Please note that all values here are machine-learned estimates of the indicated method's results, not actual calculations or measurements. Some random noise has been added.

We report the ML-estimated r2SCAN segregation energy for the Ag_i defect where LaH₂ meets Si(111) (remark: an idealized interface) as -0.4 eV.
Question: For the N_i defect where Li (bcc) meets Si(001) (remark: an idealized interface), what is the interfacial segregation energy (energy at the preferred interface site, taking the semiconductor interior as zero) in ML-estimated r2SCAN? Answer: -1.6 eV.
The interface segregation energy (referenced to the dopant inside the semiconductor, negative if the best interface site attracts it) obtained with ML-estimated r2SCAN for the La₂O₃/Si(001) heterointerface hosting a single hydrogen interstitial (remark: an idealized interface; a learned potential made the glass) is -0.4 eV.
Our ML-estimated r2SCAN estimate of the minimum segregation energy (interface minus semiconductor interior, at the most favourable site) for the ZrPt₃/SiGe(110) interface with the lithium interstitial (remark: an idealized interface) is -1.7 eV.
